ML estimates for known or invented materials (not first-principles results).

According to ML-r2SCAN+U, the (110) surface of MnNi2O4 (space group Imma) has a valence band maximum below the vacuum level of 5.56 eV.

At the ML-r2SCAN+rVV10 with HSE06 band edges level, a film of Fm-3m CeO2(110) on P3221 SiO2(10-10) shows a valence band discontinuity ΔEv (positive if higher in the film) of 0.36 eV.

At the ML-HSE06 + spin-orbit coupling level, the interface of In0.5625Ga0.4375As with AlAs0.5625Sb0.4375 grown on GaSb(001) (remark: this method failed a lab check) shows a valence band discontinuity ΔEv (positive if higher in the first layer) of 0.14 eV.

According to ML-DFT-r2SCAN, Co5Os (space group Cmmm, orthorhombic) has a K0 of 228 GPa.

According to ML-DFT-r2SCAN, the ZnSe(110)/PtCoO2 interface has an interface energy per unit area of -0.91 J m⁻².

According to ML-DFT-r2SCAN, Y3Rh4P4 (space group Immm, orthorhombic) has a plasma energy ħω_p of 2.86 eV.

At the ML-r2SCAN+rVV10 level, Sc3Se3S (space group C2/m, monoclinic) shows a shear modulus G of 47.6 GPa.

At the ML-DFT-r2SCAN level, the (101) facet of Ti5Al13Ni2 (space group Cm, monoclinic) shows a workfunction of 4.38 eV.

According to ML-DFT-r2SCAN, BaSrHgSn (space group Amm2, orthorhombic) has a shear modulus G of 16.6 GPa.

At the ML-DFT-r2SCAN level, YMg3AsP2 (space group Pm, monoclinic) shows an effective mass (holes) of 0.53 m₀.

According to ML-DFT-r2SCAN, Rb2NaInO3 (space group P21/c) has an estimated band-gap energy of 2.52 eV.

At the ML-r2SCAN+rVV10 with HSE06 band edges level, 1L Bi2Se3 on a Pd(110) electrode (remark: this method failed a lab check) shows a ΦBn of -0.43 eV.

At the ML-r2SCANh level, TlTa7O19 (space group P-6c2, hexagonal) shows an ε_inf of 5.14.

According to ML-DFT-r2SCAN, Y4Rh2Ga (space group R-3m) has a shear modulus G of 27.3 GPa.

According to ML-DFT-r2SCAN, amorphous Zr84Si16 oxide (remark: a learned potential made the glass) has a static dielectric constant ε0 of 19.9.

According to ML-DFT-HSE06, the (110) facet of thorium silicate (ThSiO4) (space group I41/a, tetragonal) (from the bulk band edges) has a valence band maximum below the vacuum level of 8.20 eV.